Compound  Symmetry  Case  Method  Remark  Result
amorphous Al68P32 oxynitride with 20% N  -  -  ML-r2SCAN+rVV10  a learned potential made the glass  formation energy -2.59 eV per atom
Rb2TiBr6  Fm-3m  (111) surface  ML-r2SCAN+rVV10  -  VBM depth below vacuum 6.35 eV
gallium oxide (Ga₂O₃)  C2/m, #12  Mg atom occupying a Ga lattice site (Mg_Ga)  ML-r2SCAN  further charges may be stable  E(+1/0) - E_VBM 0.44 eV
amorphous Nb55Ti27Mo15N3 oxide  -  -  ML-r2SCAN+rVV10  a learned potential made the glass  gravimetric density 4.27 g/cm3
R-3m PdCoO2(01-12) on P-3m1 MgBr2(0001)  -  -  ML-r2SCAN+rVV10 with HSE06 band edges  this method failed a lab check  Schottky barrier to the conduction band 2.15 eV
Mg2RhNb5  Pbam  -  ML-r2SCAN  -  plasma frequency ω_p 3.58 eV
TiTe₂/monolayer InSe  -  -  ML-r2SCAN+rVV10 with HSE06 band edges  this method failed a lab check  Schottky barrier to the conduction band 0.92 eV
amorphous Al₂₁.₆Bi₁₃.₂Zn₂.₈Ti₂.₄O₅₉.₉  -  -  ML-r2SCAN  a learned potential made the glass  static relative permittivity ε_r 15.5
Rb₂AgNbS₄ (rubidium silver niobium sulfide)  Fddd, #70  vanadium atom occupying a Nb lattice site, in the growth environment that most promotes this defect  ML-r2SCAN+rVV10 with HSE06 band edges  further charges may be stable  formation energy (E_F = E_g/2) 0.25 eV
S₃SiO₄F₂  P3̄, #147  (101̄0) surface, from the bulk band edges  ML-r2SCAN+U  -  VBM depth below vacuum 7.64 eV
amorphous Si₂₈.₅Al₄.₄P₁O₆₆.₁  -  -  ML-r2SCAN+rVV10  a learned potential made the glass  gravimetric density 2.26 g/cm3
Ti2CAs  R3m  (01-12) surface  ML-RPBE  -  DFT-RPBE adsorption energy E_ads of C 2.87 eV
MnNi₂MgSb₂ (manganese nickel magnesium antimonide)  I4̄2d, #122  (101) surface  ML-r2SCAN  -  specific surface energy 1.27 J/m²
NaMnN₂ (sodium manganese nitride)  I4̄2d, #122  -  ML-PBEsol  -  estimated E_gap 0.00 eV
Cs₁₀As₂O₈ICl₃  Cm, #8  (001) surface  ML-r2SCAN  -  specific surface energy 0.16 J/m²
AlGaSb₂(001)–Fe₃Si interface  -  -  ML-r2SCAN  -  interfacial energy per unit area (γ_int) 2.01 J/m²
In0.3125Ga0.6875As0.3125Sb0.6875/In0.1875Al0.8125Sb on InP0.75Sb0.25(001)  -  -  ML-HSE06 with spin–orbit coupling  this method failed a lab check  conduction-band offset (second layer minus the first layer) 0.72 eV
Nd₄Cd₁₅S₂₁ (neodymium cadmium sulfide)  P31m, #157  (101̄0) surface  an ML model of the study of adsorption in HSE06+D4 (starting from r2SCAN's structures)  -  H* adsorption energy ΔE_ads (hybrid DFT, HSE06+D4) 0.58 eV
Fr2Th2PuS6  C2/m  -  ML-HSE06  -  estimated E_gap 0.13 eV
amorphous Nb₁₉.₂La₈.₅Zr₃.₈O₆₈.₅  -  -  ML-r2SCAN  a learned potential made the glass  static relative permittivity ε_r 23.1
Sr2Ca2PtO6  C2  -  ML-HSE06  -  estimated E_gap 3.86 eV
In₀.₃₁₂₅Ga₀.₆₈₇₅As₀.₉₃₇₅Sb₀.₀₆₂₅/In₀.₁₈₇₅Al₀.₅₆₂₅Ga₀.₂₅As heterojunction on In₀.₃₁₂₅Al₀.₆₈₇₅P(001)  -  -  ML-HSE06 with spin–orbit coupling  this method failed a lab check  valence-band offset (first layer minus the second layer) 0.49 eV
CaLaC (calcium lanthanum carbide)  R3m, #160  -  ML-r2SCAN  -  E_f -0.15 eV per atom
hexagonal AuSn(101̄0) on orthorhombic MoO₃(100)  -  -  ML-r2SCAN+rVV10  this method failed a lab check  separation work 0.58 J/m²